# Surrogate-model predictions for possibly hypothetical materials (not first-principles results)

Compound  Space group  Case  Functional  Remark  Result
FrCsBi2Se4O16  Pc  -  ML-DFT (r2SCAN)  -  average electron effective mass 1.21 mₑ
amorphous In35Sb26Te39  -  -  ML-DFT (r2SCAN)  a learned potential made the glass  ε(0) 32.8
CuGeO3 (copper germanate)  R-3, no. 148  -  ML-r²SCAN+rVV10  -  average LTC at 300 K excluding isotope scattering, from r2SCAN Boltzmann transport calculations 6.3 W/mK
ZnInCrS4  Imma  (101) surface, from the bulk band edges  ML-DFT (r2SCAN)  -  E_vac − E_VBM 5.47 eV
ordered W0.4Mo0.6 (001) surface  I4/mmm, no. 139  -  ML-DFT (r2SCAN)  -  surface formation energy 3.50 J m⁻²
Te  P63/mmc  dilute Fe solute  ML-DFT (r2SCAN)  -  solution energy E_sol (elemental solute reference) 0.49 eV
a-La0.5Zn0.5S0.76N0.33/monolayer MoS2 interface  -  -  ML-r²SCAN with hybrid band edges  a learned potential made the glass; this method failed a lab check  CBO (La0.5Zn0.5S0.76N0.33 minus MoS2) 2.09 eV
junction between In0.125Al0.875As0.375P0.625 and AlSb0.3125As0.6875 on GaAs(110)  -  -  ML-HSE06 + SOC  this method failed a lab check  hole barrier from In0.125Al0.875As0.375P0.625 into AlAs0.6875Sb0.3125 -0.82 eV
Cd2Ca2SrS5 (11-20) surface  R3m, no. 160  -  ML-r²SCAN+rVV10  -  surface formation energy 0.79 J m⁻²
amorphous Hf68Lu26Si6 oxide  -  -  ML-r²SCAN with HSE06's shift  a learned potential made the glass; this method failed a lab check  estimated optical band gap (Tauc) 5.55 eV
amorphous SiO2/HfO2 with an oxide layer of 50% La and 50% Nb  -  -  ML-DFT (r2SCAN)  a learned potential made the glass; this method failed a lab check; the HfO2 is largely crystalline  ΔVth -0.374 V
ordered Ba0.5Ca0.5LaOF3  R3m, no. 160  F_i defect  ML-r²SCAN with HSE06 band edges  further charges may be stable  trap level Et − Ev (1+/0) 0.74 eV
V3Os on top of a-ZrO2  -  -  ML-DFT (r2SCAN)  a learned potential made the glass  work of adhesion Wad for rigid separation 3.53 J m⁻²
amorphous Ni47Ir40P13 alloy  -  -  ML-DFT (r2SCAN)  a learned potential made the glass  formation energy relative to the pure elements -0.04 eV/atom
amorphous Ta91Al9 oxide  -  -  ML-r²SCAN+rVV10  a learned potential made the glass  density 7.19 g cm⁻³
Ta2TbSmNd4C8 (101) surface  C2, no. 5  -  ML-RPBE  -  N adsorption energy (RPBE) -1.41 eV
a-SiO2/a-HfO2 (oxide layer: 50% B + 50% Pa, 3.6×10¹⁴ cations/cm²)  -  -  ML-DFT (r2SCAN)  a learned potential made the glass; this method failed a lab check; the HfO2 is largely crystalline  ΔVth -0.238 V
Cu3Au(111) contact to monolayer SnSe2  -  -  ML-r²SCAN+rVV10  -  work of adhesion W_adh for rigid separation 1.36 J m⁻²
ZnNaBO3  P213, no. 198  -  ML-DFT (r2SCAN)  without LO-TO splitting  highest-frequency Γ mode without LO–TO splitting 1352 cm^-1
amorphous S47Na40Zn13 oxide  -  -  ML-r²SCAN+rVV10  a learned potential made the glass  formation energy relative to the pure elements -2.05 eV/atom
a-ScO1.29N0.14/SiGe3 interface  -  -  ML-r²SCAN with hybrid band edges  a learned potential made the glass; this method failed a lab check  CBO (Sc1O1.29N0.14 minus SiGe3) 2.09 eV
Zn(0001)/ReB2(10−10) (rhenium diboride type) interface  -  -  ML-r²SCAN+rVV10  this method failed a lab check  W_sep 2.76 J m⁻²
GaSc2AuO5  P-6m2, no. 187  -  ML-DFT (r2SCAN)  -  formation energy from the elements -2.69 eV/atom
Rh3Ru on top of a-HfSiO4  -  -  ML-DFT (r2SCAN)  a learned potential made the glass  work of adhesion Wad for rigid separation 0.94 J m⁻²